Predictions of a model fitted to DFT

ML-r²SCAN+rVV10 run on AlCr4Te8 (space group F-43m), neutral chromium vacancy defect, Cr-rich conditions finished: formation energy = 2.2 eV